Estimated by a model fitted to DFT

compound & method & remark & work of separation [J/m²] \\
\hline
CaMg2N2(10-11) on top of CuGaSe2(101) & surrogate r²SCAN+rVV10 & - & 0.92 \\
NbRh3(100) on top of ZrB2(11-20) & surrogate r²SCAN+rVV10 & - & 4.81 \\
LaNi2(110) on top of Zr5Te6(11-20) & surrogate r²SCAN+rVV10 & - & 2.21 \\
MgS(100) on top of Si(110) & surrogate r²SCAN+rVV10 & - & 0.7 \\
ThTe(110) on top of Nb3Sn(110) & surrogate r²SCAN+rVV10 & - & 2.69 \\
NbIr3(100) on top of YPt2(110) & surrogate r²SCAN+rVV10 & - & 4.16 \\
P21/c Ag2SiS3(001) on R-3m Th3N4(0001) & surrogate r²SCAN+rVV10 & - & 0.73 \\
Cmcm VB(111) on F-43m GaSb(110) & surrogate r²SCAN+rVV10 & this method failed a lab check: work of separation & 1.9 \\
P-3m1 SrMg2N2(0001) on Pnnm RuAs2(001) & surrogate r²SCAN+rVV10 & - & 1.5 \\
Fm-3m K2Te(111) on P63/mmc WSe2(0001) & surrogate r²SCAN+rVV10 & - & 0.26 \\
Cu(111) coating on Pd-terminated PdCoO2(0001) & surrogate r²SCAN+rVV10 & this method has passed no lab check, and failed one on pairs that react & 4.21 \\
Pm-3m BaMoO3(100) on Pm-3m Ti3AlN(110) & surrogate r²SCAN+rVV10 & - & 4.39 \\
ZnP2(001) on top of CaO(100) & surrogate r²SCAN+rVV10 & - & 0.68 \\
I41md TaP(001) on R-3m BaTiF6(01-12) & surrogate r²SCAN+rVV10 & this method failed a lab check: work of separation & 1.33 \\
FeCo(110) on top of WO3(001) & surrogate r²SCAN+rVV10 & this method failed a lab check: work of separation & 1.23 \\
CrB(010) on top of Pb2O3(10-1) & surrogate r²SCAN+rVV10 & this method failed a lab check: work of separation & 3.65 \\
PrB6(111) on top of PtS(110) & surrogate r²SCAN+rVV10 & this method failed a lab check: work of separation & 1.75 \\
Hf3Al3C5(0001) on top of TiO(20-1) & surrogate r²SCAN+rVV10 & - & 2.29 \\
Zn(0001) coating on tetragonal zirconia-type HfO2(001) & surrogate r²SCAN+rVV10 & this method failed a lab check: a work of adhesion's change between two substrates & 0.45 \\
ZrSi(010) on top of Ca4Sb2O(001) & surrogate r²SCAN+rVV10 & this method failed a lab check: work of separation & 0.8 \\
Sc3InN(111) on top of LaRh2(110) & surrogate r²SCAN+rVV10 & - & 3.52 \\
ZrSi2(010) on top of hexagonal NbN(10-11) & surrogate r²SCAN+rVV10 & - & 4.26 \\
I4/mcm W5Si3(101) on P21/c Pd7Se2(100) & surrogate r²SCAN+rVV10 & - & 3.76 \\
ZnAl2Se4(001) on top of tetragonal BaTiO3(100) & surrogate r²SCAN+rVV10 & - & 1.41 \\
RuB2(100) on top of NbPd3(001) & surrogate r²SCAN+rVV10 & - & 4.45 \\
β-Co(100) on top of Ca2Sn(100) & surrogate r²SCAN+rVV10 & this method failed a lab check: work of separation & 1.76 \\
ScGe(001) on top of Y2Si2O7(110) & surrogate r²SCAN+rVV10 & this method failed a lab check: work of separation & 1.2 \\
Fd-3m ZrW2(110) on Ama2 Sr2GeSe4(100) & surrogate r²SCAN+rVV10 & this method failed a lab check: work of separation & 2.38 \\
CrB4(001) on top of Bi(0001) & surrogate r²SCAN+rVV10 & - & 1.3 \\
PbF2(110) on top of PrOBr(001) & surrogate r²SCAN+rVV10 & - & 0.26 \\
ZrGe(110) on top of Nb4AlC3(0001) & surrogate r²SCAN+rVV10 & - & 3.37 \\
Ni(111) coating on Li2CO3(001) & surrogate r²SCAN+rVV10 & this method failed a lab check: a work of adhesion's change between two substrates & 0.5 \\